Predictions of a model fitted to DFT.

[ML-r2SCAN+rVV10 with HSE06 band edges] cubic Ar (100) grown on tetragonal Ca4Bi2O (001): ΔEv (Ar relative to Ca4Bi2O) = -7.2 eV
[ML-r2SCAN+rVV10 with HSE06 band edges] R-3m SrCN2(01-12) on Pbca HfO2(010): ΔEv (SrCN2 relative to HfO2) = 1.3 eV
[ML-r2SCAN+rVV10 with HSE06 band edges] orthorhombic MoO3 (100) grown on monoclinic Cu2SnS3 (010): ΔEv (MoO3 relative to Cu2SnS3) = -2.4 eV
[ML-r2SCAN+rVV10 with HSE06 band edges] monoclinic MgV2O6 (001) grown on cubic SrTiO3 (100): ΔEv (MgV2O6 relative to SrTiO3) = -0.7 eV
[ML-r2SCAN+rVV10 with HSE06 band edges] tetragonal Ga2AsP (112) [zincblende (110)] grown on trigonal SiO2 (10-11), coincidence cell 2: ΔEv (Ga2AsP relative to SiO2) = 3.6 eV
[ML-r2SCAN+rVV10 with HSE06 band edges] orthorhombic Ba3P4 (010) grown on cubic GaAs (111)B, coincidence cell 2: ΔEv (Ba3P4 relative to GaAs) = -0.3 eV
[ML-r2SCAN+rVV10 with HSE06 band edges] tetragonal SnO2 (100) grown on orthorhombic Cu2CdSiS4 (110): ΔEv (SnO2 relative to Cu2CdSiS4) = -2.7 eV
[ML-r2SCAN+rVV10 with HSE06 band edges] trigonal Ge2Sb2Te5 (0001) grown on monoclinic HfSe3 (001): ΔEv (Ge2Sb2Te5 relative to HfSe3) = 0.7 eV
[ML-r2SCAN+rVV10 with HSE06 band edges] hexagonal AlN (10-10) grown on tetragonal LaCuOS (101): ΔEv (AlN relative to LaCuOS) = -1.7 eV
[ML-r2SCAN+rVV10 with HSE06 band edges] orthorhombic Ca2Al2O5 (010) grown on cubic Si (110), coincidence cell 2: ΔEv (Ca2Al2O5 relative to Si) = -3.3 eV
[ML-r2SCAN+rVV10 with HSE06 band edges] cubic NaBr (110) grown on cubic DyNiSb (110) (remark: 4f levels left out): ΔEv (NaBr relative to DyNiSb) = -4.4 eV
[ML-r2SCAN+rVV10 with HSE06 band edges] cubic Tl2PtCl6 (111) grown on orthorhombic NdScO3 (001), coincidence cell 2 (remark: 4f levels left out): ΔEv (Tl2PtCl6 relative to NdScO3) = -0.7 eV
[ML-r2SCAN+rVV10 with HSE06 band edges] cubic SrS (100) grown on hexagonal MoTe2 (0001), coincidence cell 2: ΔEv (SrS relative to MoTe2) = -0.3 eV
[ML-r2SCAN+rVV10 with HSE06 band edges] cubic Cu3TaS4 (110) grown on tetragonal AlGaAs2 (100) [zincblende (110)]: ΔEv (Cu3TaS4 relative to AlGaAs2) = -0.8 eV
[ML-r2SCAN+rVV10 with HSE06 band edges] rhombohedral AlF3 (0001) grown on cubic Cu3NbS4 (110), coincidence cell 3: ΔEv (AlF3 relative to Cu3NbS4) = -6.1 eV
[ML-r2SCAN+rVV10 with HSE06 band edges] tetragonal Bi2O2Se (112) grown on cubic ZnGa2O4 (111), coincidence cell 2: ΔEv (Bi2O2Se relative to ZnGa2O4) = 1.5 eV
[ML-r2SCAN+rVV10 with HSE06 band edges] F-43m CdTe(111)A on Pbcn MgNb2O6(100): ΔEv (CdTe relative to MgNb2O6) = 3.0 eV
[ML-r2SCAN+rVV10 with HSE06 band edges] trigonal PtS2 (0001) grown on cubic BaSnO3 (110): ΔEv (PtS2 relative to BaSnO3) = 1.8 eV
[ML-r2SCAN+rVV10 with HSE06 band edges] cubic Rb2O (111) grown on tetragonal CuInS2 (101): ΔEv (Rb2O relative to CuInS2) = 0.5 eV
[ML-r2SCAN+rVV10 with HSE06 band edges] R-3m KNdS2(0001) on Fm-3m HfO2(111), fit 2 (remark: 4f levels left out): ΔEv (KNdS2 relative to HfO2) = 4.8 eV
[ML-r2SCAN+rVV10 with HSE06 band edges] tetragonal CuGaTe2 (103) grown on orthorhombic Ag3AsS4 (010): ΔEv (CuGaTe2 relative to Ag3AsS4) = 0.9 eV
[ML-r2SCAN+rVV10 with HSE06 band edges] R-3m KPrO2(10-14) on P63mc ZnO(11-20) (remark: 4f levels left out): ΔEv (KPrO2 relative to ZnO) = -0.4 eV
[ML-r2SCAN+rVV10 with HSE06 band edges] tetragonal Zr3GeO8 (001) grown on cubic BaO (100): ΔEv (Zr3GeO8 relative to BaO) = -2.1 eV
[ML-r2SCAN+rVV10 with HSE06 band edges] cubic SrF2 (111) grown on orthorhombic Ba2ZnAs2 (010): ΔEv (SrF2 relative to Ba2ZnAs2) = -6.6 eV